Properties predicted by machine learning for materials that may not exist (not simulated directly)

Task: estimate the ML-r2SCAN+rVV10 result for silver(111) on top of diplatinum silicide (101) (remark: this method failed a lab check).
Answer: separation work 2.27 J/m²

Q: What does ML-DFT-r2SCAN give for amorphous Nb51Hf49 oxide (remark: a learned potential made the glass)?
A: The ε(0) is 20.3.

Q: What does ML-DFT-r2SCAN give for Ca4La2Sc3Pt4 (space group P-1)?
A: The estimated E_gap is 0.00 eV.

Task: estimate the ML-DFT-r2SCAN result for KInO2 (110) (space group Pna21).
Answer: ionization potential (IP) 3.77 eV

Q: What does ML-DFT-r2SCAN give for Ba3O2S (space group P-3m1)?
A: The bulk modulus B is 60 GPa.

Task: estimate the ML-r2SCAN with HSE06 band edges result for a tin interstitial (Sn_i) in SrSn7P10 (space group P1) (remark: further charges may be stable).
Answer: ε(+/0) − Ev 1.13 eV

Q: What does ML-DFT-r2SCAN give for V5B (space group Cmmm)?
A: The formation energy per atom is -0.21 eV per atom.

Q: What does ML-r2SCAN+U give for LaCrO3 (space group R-3c)?
A: The hole effective mass mp* is 3.7 m₀.

Q: What does ML-DFT-r2SCAN give for scandium tantalate (ScTaO4) (space group I41/a)?
A: The r2SCAN high-frequency relative permittivity is 4.94.

Q: What does ML-DFT-HSE06 give for a (021)-oriented surface of zinc oxysulfate (Zn3O(SO4)2) (space group Cmcm) (from the bulk band edges)?
A: The ionization potential (IP) is 8.85 eV.

Q: What does ML-r2SCAN+rVV10 give for the (S_Ag + Ag_S) defect complex in trechmannite AgAsS2 (charge: 0)?
A: The formation energy of a pair of neighbouring anti-site defects is 1.84 eV.

Q: What does ML-r2SCAN+U give for chromium(II) oxide (CrO) (space group Cccm) (at 300 K)?
A: The κ_lat without phonon-isotope scattering is 49 W m⁻¹ K⁻¹.

Task: estimate the ML-DFT-HSE06 result for CaWBO5 (111) (space group C2/c) (from the bulk band edges).
Answer: ionization potential (IP) 4.92 eV

Task: estimate the ML-DFT-HSE06 result for Ca2MnO4 (space group Pbam).
Answer: high-frequency dielectric constant ε∞ 4.56

Q: What does ML-r2SCAN0 give for TlAlH4 (space group P42/m) (remark: without LO-TO splitting)?
A: The highest optical phonon frequency at Γ is 2122 cm⁻¹.

Task: estimate the ML-DFT-r2SCAN result for MnNi3Zn2 (space group Pm-3).
Answer: plasma frequency 4.56 eV